* amorphous tin indium gallium oxide (In/(Sn+In+Ga) = 0.25, Ga/(Sn+In+Ga) = 0.19): ML-r2SCAN+rVV10 (remark: a learned potential made the glass) formation energy relative to the pure elements -1.80 eV per atom